These notes report only estimates from a machine-learned model of what the named methods would give, not calculations or measurements. Some random noise has been added.

With the ML-estimated r2SCAN functional, the relaxed work of separation (cost per unit area of detaching the film, with the impurity on the more favourable face) for Tl(0001) deposited over 11.0 atoms/nm² of Cl on Ti-ended Ti2AlC(0001) (211 MAX structure) (remark: not checked against measurements) works out to 0.1 J/m2.
What does ML-estimated r2SCAN give for the bulk-to-interface segregation energy of the Ga (α-gallium)/Ge(001) interface with interstitial Ti (remark: an idealized interface)? about -2.7 eV.
This section concerns the interface between Co(0001) and corundum-type In2O3(11-20) containing 12.3 atoms of N per square nanometre (remark: this method failed a lab check: a work of adhesion's change between two substrates), whose interfacial work of separation in ML-estimated r2SCAN+rVV10 is 0.39 J/m².
When an interstitial Pt atom in the interfacial region of Tm/SiGe(110) (remark: an idealized interface) is treated with ML-estimated r2SCAN, the energy of segregation (dopant at the optimal interface site minus dopant in the semiconductor) is -2.50 eV.
If you need the work of adhesion (energy per area to part the interface into relaxed surfaces, leaving the impurity where the energy is lower) for Pd2Si(10-11) (Fe2P structure) covered first with Cl at 7.0 atoms per nm² and then with Sn(100) (remark: this method has passed no lab check, and failed one on pairs that react), ML-estimated r2SCAN+rVV10 gives about 0.6 J/m2.
Modelling Y at a site normally held by Si paired with Hf substituting for Si at nearest-neighbour distance in SiGe, ordered as zinc blende (the real alloy is random) (remark: all defects neutral) with ML-estimated HSE06, one finds that the defect-defect binding energy is 1.4 eV.
Using ML-estimated HSE06, we find that the neutral-pair binding energy for a defect pair in TiO2 (P42/mnm) with a single vanadium interstitial next to the F interstitial is 3.5 eV.
ML-estimated HSE06 predicts the total binding energy (fully separated minus clustered, neutral charge states throughout) for the vacancy-centred AsBe3V cluster in germanium to be about 3.69 eV.
